# Estimates from a network trained on simulations (not simulated directly)

C14H14CuSr4O6 (space group P-1, triclinic)
functional: ML-r2SCAN+rVV10 shifted to the HSE06 gap
estimated energy difference ΔE (absorption onset minus band gap): 0.312 eV